ML estimates (not calculations)

Calculations on Ta/Y-doped SiO2 glass (11 cation % Ta and 8 cation % Y) with an ML model of a learned potential yield a density of 2.9 g/cm³.
Calculations on Sr vacancy migration in Sr2FeSbO6 (space group P21/c, no. 14) (ion charge: 2, path: the easiest) with ML-HSE06 on a learned potential's paths yield a migration barrier of 3.1 eV.
With ML-r²SCAN+rVV10 with HSE06 band edges, we obtain for Fm-3m NbN(100) on Immm Rb2PtS2(001) (remark: this method failed a lab check) an electron barrier of 1.7 eV.
With ML-r²SCAN+rVV10, we obtain for HfTeS4 (2L) (remark: this method failed a lab check) a work of separation of 0.26 J/m².